ML estimates for real and hypothetical materials (not calculations)

1. Al(111) on SrHfO3(001) (orthorhombic perovskite structure): ML-r2SCAN+rVV10 (remark: this method failed a lab check) work of separation 1.3 J/m²
2. monoclinic Rh₄Cu₃Al₁₁La(2 0 1̄) (C2/m, #12): an ML model of the study of adsorption in HSE06+D4 (starting from r2SCAN's structures) adsorption energy of O by HSE06+D4 -1.9 eV
3. YPt3 on diamond(001): ML-DFT-r2SCAN interface energy 4.3 J/m²
4. orthorhombic ZrHfCa₄O₈ (Pbam, #55): ML-DFT-r2SCAN mean electron mass 0.9 m_e
5. Rh-doped Pt at 700 K: ML-DFT-r2SCAN free energy of segregation to grain boundaries 0.1 eV
6. tetragonal ThPb₂S₄ (I4̄2d, #122): ML-r2SCAN+rVV10 energy of formation -1.3 eV/atom
7. amorphous Si₀.₈₅Ti₀.₁₅OxNy (N/(N+O) = 0.23): an ML model of a learned potential density 2.6 g/cm³
8. (V,Te)Ox-inserted amorphous SiO₂/HfO₂ (inserted cations: 75% V, 25% Te): ML-DFT-r2SCAN (remark: a learned potential made the glass; this method failed a lab check; the HfO2 is largely crystalline) threshold shift -0.47 V
9. monoclinic BaV₂O₂₁P₆(1 0 0) (C2/m, #12), from the bulk band edges: ML-DFT-r2SCAN ionization energy 9.0 eV
10. trigonal CoLaSeO₆ (P312, #149): ML-r2SCAN+U bulk modulus 165 GPa
11. Ca5Ag6In (Immm): ML-DFT-r2SCAN plasma frequency 4.2 eV
12. monoclinic C₂₂H₁₄Br₂F₄N₆O₂Zn (C2, #5): ML-r2SCAN+rVV10 hole mass 10 m_e
13. orthorhombic K₁₀SrSi₃Mo₂O₁₈ (Ama2, #40): ML-DFT-r2SCAN mean linear thermal expansion at 300 K 20 ppm/K
14. fcc Au (111) on an orthorhombic CrSBr (001) substrate: ML-r2SCAN+rVV10 with HSE06 band edges (remark: this method failed a lab check) electron barrier 0.3 eV
15. monoclinic Pt₄ScLa₃ (P2/m, #10): ML-DFT-r2SCAN phonon-limited resistivity at 300 K 24 μΩ cm
16. Pbam PbZrO3(100) on P63/mmc AuSn(0001), fit 2: ML-r2SCAN+rVV10 (remark: this method failed a lab check) work of separation 0.9 J/m²
17. As₈Ge₁₂In₆₈Sb₁₂ glass: ML-r2SCAN with HSE06's shift (remark: a learned potential made the glass; this method failed a lab check) predicted Tauc gap 0.4 eV
18. rock-salt KF (100)/hexagonal CuAlO₂ (101̄0) heterointerface: ML-r2SCAN+rVV10 with HSE06 band edges valence offset (film less substrate) -3.7 eV
19. In2TeSe4 (C2/m): ML-DFT-HSE06 predicted band gap 1.2 eV
20. tetragonal CdPd₂SiTe₄ (I4̄2m, #121), neutral point defect V(Si), Si-rich: ML-r2SCAN+rVV10 defect formation energy 1.2 eV
21. orthorhombic Nb₄₀Rb₂Sb₁₁O₄I₂ (Imm2, #44): ML-r2SCAN+rVV10 predicted band gap 0.0 eV
22. cubic PtCu₄Y(1 1 1) (F4̄3m, #216): an ML model of the study of adsorption in HSE06 (starting from r2SCAN's structures) adsorption energy of S by HSE06 -2.4 eV
23. amorphous Al₂₁As₅Sb₁₇Te₅₇: ML-r2SCAN+rVV10 (remark: a learned potential made the glass) Young's modulus 24 GPa
24. ThMg2Si2 (P4/mmm): ML-DFT-r2SCAN energy of formation -0.5 eV/atom